crystal, space group, case, theory, remark, formation energy with Fermi level in mid gap [eV]
Ca2ThSi8O20, I422, "La_Ca, optimal growth conditions for forming the defect", ML-r2SCAN with HSE06 band edges, further charges may be stable, -0.6
Ag2SnGeS4, Pmn21, "Fe_Sn, optimal growth conditions for forming the defect", ML-r2SCAN with HSE06 band edges, further charges may be stable, 0.9